# Output of a DFT surrogate for materials that may not exist (not simulated directly)

| Compound | Theory | Remark | Energy of formation ΔE_f [eV atom⁻¹] |
|---|---|---|---|
| non-crystalline Al7Si22B57H14 (at.%, 1.872 g/cc) | ML-r²SCAN+rVV10 | a learned potential made the glass | 0.2 |
| non-crystalline HfO2–Al2O3–SiO2 (96.9 mol% HfO2, 2 mol% Al2O3, 1 mol% SiO2) | ML-r²SCAN+rVV10 | a learned potential made the glass | -3.7 |
| non-crystalline C88N7Si5 (3.321 g/cc) | ML-r²SCAN+rVV10 | a learned potential made the glass | 0.5 |
| non-crystalline Y2O3–B2O3 (72 mol% Y2O3, 28 mol% B2O3) | ML-r²SCAN+rVV10 | a learned potential made the glass | -3.6 |
| amorphous Al69C31 at 2.208 g/cm³ | ML-r²SCAN+rVV10 | a learned potential made the glass | 0.2 |
| a-Fe85Co9Ta2P4 (at.%) | ML-DFT (r2SCAN) | a learned potential made the glass | 0.1 |
| amorphous In82W10Zn8 oxide | ML-r²SCAN+rVV10 | a learned potential made the glass | -1.8 |
| non-crystalline Zr31Si34Se35 (at.%) | ML-r²SCAN+rVV10 | a learned potential made the glass | -0.8 |
| non-crystalline Al2O3–HfO2–GeO2 (22.7 mol% Al2O3, 45.4 mol% HfO2, 31.9 mol% GeO2) | ML-r²SCAN+rVV10 | a learned potential made the glass | -3.0 |
| non-crystalline Al2O3–HfO2–SrO (35.1 mol% Al2O3, 55.4 mol% HfO2, 9.5 mol% SrO) | ML-r²SCAN+rVV10 | a learned potential made the glass | -3.5 |
| non-crystalline Si57N19O11H13 (at.%, 2.493 g/cc) | ML-r²SCAN+rVV10 | a learned potential made the glass | -0.6 |
| non-crystalline SnO2–In2O3–Ga2O3–MgO (56.2 mol% SnO2, 13.7 mol% In2O3, 11.2 mol% Ga2O3, 18.7 mol% MgO) | ML-r²SCAN+rVV10 | a learned potential made the glass | -1.9 |
| non-crystalline C29Te54H17 (at.%, 2.418 g/cc) | ML-r²SCAN+rVV10 | a learned potential made the glass | 0.2 |
| non-crystalline TeO2–TiO2–Bi2O3–In2O3 (68.2 mol% TeO2, 20.1 mol% TiO2, 7.3 mol% Bi2O3, 4.5 mol% In2O3) | ML-r²SCAN+rVV10 | a learned potential made the glass | -1.6 |
| a-Co75Bi21Ta4 (at.%) | ML-DFT (r2SCAN) | a learned potential made the glass | 0.2 |
| a-Fe84Zr6Si6P4 (at.%) | ML-DFT (r2SCAN) | a learned potential made the glass | 0.0 |